Approximate values: calculated results with some random noise added.

If you need the vacancy formation energy for Al migration by the vacancy mechanism in Ti (P63/mmc, hcp, on Ti's site, paired with a vacancy of Ti), approximate r²SCAN gives 2.60 eV.
Using approximate r²SCAN, we find that the segregation energy (from the interior of Ge) for P substituting for Ge or Si at the interface between Si<sub>0.5</sub>Ge<sub>0.5</sub> and the Ge(001) substrate (at a coverage of 1.55 × 10¹⁴ atoms cm⁻²) (remark: the alloy is an ordered stand-in) is -0.24 eV.
What does approximate HSE06 give for the metastable transition level above valence band (-2/-3) of an O self-interstitial neighboring F incorporated on the O sublattice in HfO<sub>2</sub> (Pca2<sub>1</sub>) (remark: the host may rearrange around F_O–O_i(-3))? 4.91 eV.
In approximate r²SCAN, the segregation energy (from the interior of In0.25Ga0.75As) associated with substitutional Te on the As site at the In<sub>0.25</sub>Ga<sub>0.75</sub>As/GaAs(001) interface (at a coverage of 1.56 × 10¹⁴ atoms cm⁻²) is about 0.04 eV.
Property: lowest energy found relative to the nearest pair (charge 0, 4.8 Å apart); system: F incorporated on the O sublattice neighboring Al incorporated on the Hf sublattice in HfO<sub>2</sub> (Pca2<sub>1</sub>); approximate r²SCAN value: 0.48 eV.
The predicted binding energy (positive if they attract) (Ba_Hf(-2) + Ta_Hf(+1) → Ba_Hf–Ta_Hf(-1)) for Ta incorporated on the Hf sublattice neighboring Ba incorporated on the Hf sublattice in monoclinic HfO<sub>2</sub>, using approximate r²SCAN, is about 0.16 eV.
When BaZnF<sub>4</sub>(010) [Cmc2<sub>1</sub>] deposited on Lu<sub>2</sub>Sn<sub>2</sub>O<sub>7</sub>(110) [Fd-3m] is treated with approximate r²SCAN+rVV10, the work of separation is about 0.6 J/m².
The solute-vacancy binding energy (positive if they attract) that approximate r²SCAN assigns to diffusion of Rh-site Zr via Rh vacancies in Rh is 0.17 eV.
The segregation energy (from the interior of Si0.75Ge0.25) for B substituting for Ge or Si at the Si/Si<sub>0.75</sub>Ge<sub>0.25</sub>(001) interface (at a coverage of 1.66 × 10¹⁴ atoms cm⁻²) (remark: the alloy is an ordered stand-in), according to approximate r²SCAN, is about 0.06 eV.
Applied to Cu hopping between interstitial positions in orthorhombic YF<sub>3</sub> (+1 charge state), approximate r²SCAN gives the upper bound on the migration barrier (in all three dimensions) as about 0.93 eV.
The value we adopt for the approximate r²SCAN upper bound on the migration barrier (in all three dimensions) of Ti hopping between interstitial positions in monoclinic ZrO<sub>2</sub> (+2 charge state) (remark: If the spin changes on the way, to 2 unpaired electrons, the barrier in HSE06 could be as low as 2.35 eV) is 3.01 eV.
Based on approximate HSE06, the binding energy (positive if they attract) (between neutral defects) for P incorporated on the Si sublattice neighboring O incorporated on the C sublattice in 3C-SiC (F-43m) is estimated at 1.44 eV.
Checked the approximate r²SCAN+rVV10 with HSE06 band edges valence offset (film less substrate) for P63/mmc BN(0001) on P42/mnm FeF2(110) and got -0.36 eV.
The entry for In migration by the interstitial mechanism in AlN (P63mc, wurtzite, charge +1) (remark: r2SCAN's barrier changed by +0.47 eV from the smaller supercell to the larger, so it may not be converged in the cell's size) records the approximate HSE06 migration barrier (within the (0 0 1) plane) as about 0.57 eV.
